Machine-learning estimates, not calculations

ML-HSE06 predicts that the first-neighbour pair formed by Nb on the Hf sublattice and a single Sr atom replacing Hf in polar orthorhombic HfO2 has a binding energy (attraction positive) for Nb_Hf(+1) + Sr_Hf(+1) → Nb_Hf–Sr_Hf(+2) of 0.18 eV.